Surrogate-model predictions

ML-r2SCAN+rVV10 gives the Pd3S(001)/NbC(100) interface a W_sep of 2.02 J/m2.
ML-r2SCAN+rVV10 predicts that P63/mmc Ti3SiC2(0001) on Pnma BaCO3(100) (remark: this method failed a lab check: work of separation) has a W_sep of 1.58 J/m2.
ML-r2SCAN+rVV10 gives the hexagonal NbN(10-10)/AlSb(100) interface (remark: this method failed a lab check: work of separation) a W_sep of 1.02 J/m2.
ML-r2SCAN+rVV10 predicts that Pm-3m SrTl(100) on C2/m Hf2Te(100) has a W_sep of 1.34 J/m2.